Learned estimates of DFT results for possibly hypothetical materials (not first-principles results)

We ran ML-r2SCAN on Ru alloyed with La (T = 800 K) and found that its free energy change per solute atom on segregation from the bulk to grain boundaries is -1.59 eV.